{"compound": "rhombohedral Cr(BF4)F2", "space_group": "#160", "method": "ML-r2SCAN+U and HSE06", "static dielectric constant": 3.90}
{"compound": "TaS2 on AlGaN2(000-1)", "method": "ML-r²SCAN", "interface energy [J/m²]": 0.98}
{"compound": "PaMoO", "space_group": "P4/mmm", "method": "ML-r²SCAN", "formation energy [eV/atom]": -1.81}
{"compound": "tetragonal SrZrPd2", "space_group": "#123", "method": "ML-r²SCAN", "shear modulus [GPa]": 29.9}
{"compound": "ZrTi7O16", "space_group": "Pmm2", "method": "ML-HSE", "estimated band gap [eV]": 3.74}
{"compound": "orthorhombic ordered CdTe0.25S0.75", "space_group": "#31", "method": "ML-HSEsol", "remark": "without LO-TO splitting", "highest zone-center phonon [cm-1]": 294}
{"compound": "triclinic Li2Tl6Ga3Se8", "space_group": "#2", "method": "ML-r2SCAN+rVV10", "formation energy [eV/atom]": -0.69}
{"compound": "Fm-3m Cs2ZrCl6(100) on Pbca PdSe2(001)", "method": "ML-r2SCAN+rVV10", "remark": "this method failed a lab check", "work of separation [J/m²]": 0.22}
{"compound": "orthorhombic HfRuRhSb", "space_group": "#65", "method": "ML-r²SCAN", "plasma frequency [eV]": 2.62}
{"compound": "orthorhombic La3HfN4", "space_group": "#65", "system": "(100) face", "method": "ML-GGA-PBEsol", "surface energy [J/m2]": 0.73}
{"compound": "trigonal Fr2TiF6", "space_group": "#164", "method": "ML-GW (G0W0 from r2SCAN)", "estimated band gap [eV]": 9.53}
{"compound": "monoclinic K2VSbS5", "space_group": "#11", "method": "ML-r2SCAN+rVV10", "estimated band gap [eV]": 1.54}
{"compound": "monoclinic C14H15ClN2", "space_group": "#9", "method": "ML-r2SCAN+rVV10", "hole mass [m_e]": 9.6}
{"compound": "monoclinic Ca3Ga2P4", "space_group": "#15", "system": "point defect Fe_Ca, in the growth that favours it most", "method": "ML-r2SCAN with HSE06 band edges", "remark": "further charges may be stable", "formation energy with Fermi level in mid gap [eV]": 1.52}
{"compound": "monoclinic Lu4Hf2C5", "space_group": "#12", "system": "(11-1) face", "method": "ML-r²SCAN", "work function [eV]": 2.98}
{"compound": "monoclinic CsGaTe2", "space_group": "#15", "method": "ML-r²SCAN", "shear modulus [GPa]": 5.6}
{"compound": "β-(Al0.75Ga0.25)2O3/β-Ga2O3 heterojunction grown on β-Ga2O3(010)", "method": "an ML model of a dielectric-dependent hybrid+SOC", "remark": "this method failed a lab check", "electron barrier from the first layer into the second [eV]": -1.45}
{"compound": "Sr3Li9Ga2N7", "space_group": "Pnna", "system": "at 300 K", "method": "ML-r²SCAN", "isotopically pure lattice thermal conductivity [W/(m K)]": 3.03}
{"compound": "orthorhombic Nb2GeMoS3O3", "space_group": "#63", "system": "point defect H_i", "method": "an ML model of the study of a defect (r2SCAN+rVV10, against HSE06's band edges)", "remark": "further charges may be stable", "defect's formation energy in mid-gap, under the growth that favours it [eV]": 1.53}
{"compound": "monoclinic CaCd6As2Br2Cl6", "space_group": "#8", "system": "point defect Va_Cl", "method": "ML-DD-RSH-CAM", "remark": "further charges may be stable", "transition level above valence band (+1/0) [eV]": 2.55}
{"compound": "Ga2GeTe", "space_group": "Pmc21", "method": "ML-r2SCAN and r2SCAN+rVV10", "static dielectric constant": 15.8}
{"compound": "monoclinic Hf3SnO8", "space_group": "#10", "system": "(10-2) face", "method": "ML-r²SCAN", "ionization potential [eV]": 7.41}
{"compound": "monoclinic YFeCl6", "space_group": "#11", "method": "ML-r2SCAN+U", "formation energy [eV/atom]": -1.82}
{"compound": "Pd with P in solid solution (850 K)", "method": "ML-r²SCAN", "free energy of segregation to grain boundaries [eV]": -1.25}